Properties predicted by machine learning for known or invented materials (not first-principles results).

glassy In₅₆Se₂₁S₂₃ (at.%) / ML-r²SCAN+rVV10 (remark: a learned potential made the glass) / Young's modulus: 38.5 GPa
glassy In₂O₃–GeO₂–ZrO₂–SnO₂ (30.7 mol% In₂O₃, 45.8 mol% GeO₂, 13.1 mol% ZrO₂, 10.5 mol% SnO₂) / ML-r²SCAN+rVV10 (remark: a learned potential made the glass) / Young's modulus: 100 GPa
amorphous Ge20Sb18Se62 / ML-r²SCAN+rVV10 (remark: a learned potential made the glass) / Young's modulus: 17.3 GPa
amorphous Al59Hf25Si16 oxynitride with 50% N / ML-r²SCAN+rVV10 (remark: a learned potential made the glass) / Young's modulus: 177 GPa
amorphous Hf43Cu36Si21 oxynitride with 26% N / ML-r²SCAN+rVV10 (remark: a learned potential made the glass) / Young's modulus: 121 GPa
amorphous Al35Si34Ca31 oxynitride with 29% N / ML-r²SCAN+rVV10 (remark: a learned potential made the glass) / Young's modulus: 114 GPa
melt-quenched amorphous Fe₅₀W₁₇B₃₃ (at.%) / ML-r2SCAN (remark: a learned potential made the glass; the modulus is about 15% above a fully relaxed glass's) / Young's modulus: 220 GPa
glassy Ge₄₃Si₂₄Te₃₃ (at.%) / ML-r²SCAN+rVV10 (remark: a learned potential made the glass) / Young's modulus: 47.5 GPa
glassy TeO₂–Al₂O₃–P₂O₅ (86.4 mol% TeO₂, 11.4 mol% Al₂O₃, 2.3 mol% P₂O₅) / ML-r²SCAN+rVV10 (remark: a learned potential made the glass) / Young's modulus: 49.6 GPa
glassy Ge₆₀Sb₁₆Se₂₄ (at.%) / ML-r²SCAN+rVV10 (remark: a learned potential made the glass) / Young's modulus: 48.4 GPa
glassy HfO₂–SrO–Al₂O₃–Nb₂O₅ (37.2 mol% HfO₂, 34.6 mol% SrO, 14.7 mol% Al₂O₃, 13.5 mol% Nb₂O₅) / ML-r²SCAN+rVV10 (remark: a learned potential made the glass) / Young's modulus: 92 GPa
glassy Ti₁₀Te₇₉S₁₁ (at.%) / ML-r²SCAN+rVV10 (remark: a learned potential made the glass) / Young's modulus: 20.9 GPa
amorphous Hf78Ta11Zr8B3 oxynitride with 39% N / ML-r²SCAN+rVV10 (remark: a learned potential made the glass) / Young's modulus: 159 GPa
glassy Al₂O₃–MgO–Nb₂O₅–SnO₂ (24.1 mol% Al₂O₃, 44 mol% MgO, 17.7 mol% Nb₂O₅, 14.2 mol% SnO₂) / ML-r²SCAN+rVV10 (remark: a learned potential made the glass) / Young's modulus: 120 GPa
amorphous Al62Si28Hf10 oxide / ML-r²SCAN+rVV10 (remark: a learned potential made the glass) / Young's modulus: 123 GPa
amorphous Al53Bi47 oxide / ML-r²SCAN+rVV10 (remark: a learned potential made the glass) / Young's modulus: 76 GPa
glassy Ni₂₃B₁₅N₆₂ (at.%) / ML-r2SCAN (remark: a learned potential made the glass; the modulus is about 15% above a fully relaxed glass's) / Young's modulus: 83 GPa
glassy In₁₈N₄₉H₃₃ (at.%, 2.450 g/cm3) / ML-r²SCAN+rVV10 (remark: a learned potential made the glass) / Young's modulus: 151 GPa
glassy Si₆Sb₃₆Te₄₅Se₁₃ (at.%) / ML-r²SCAN+rVV10 (remark: a learned potential made the glass) / Young's modulus: 19.1 GPa
amorphous Si83La17 oxynitride with 16% N / ML-r²SCAN+rVV10 (remark: a learned potential made the glass) / Young's modulus: 86 GPa
glassy SiO₂–GeO₂–B₂O₃ (63.4 mol% SiO₂, 27.3 mol% GeO₂, 9.3 mol% B₂O₃) / ML-r²SCAN+rVV10 (remark: a learned potential made the glass) / Young's modulus: 51.8 GPa
amorphous Zn42Ti29Sn29 oxide / ML-r²SCAN+rVV10 (remark: a learned potential made the glass) / Young's modulus: 113 GPa
melt-quenched amorphous Zr₆₀Cu₂₁Al₁₉ (at.%) / ML-r2SCAN (remark: a learned potential made the glass; the modulus is about 15% above a fully relaxed glass's) / Young's modulus: 85 GPa
amorphous As31Te57S12 / ML-r²SCAN+rVV10 (remark: a learned potential made the glass) / Young's modulus: 18.7 GPa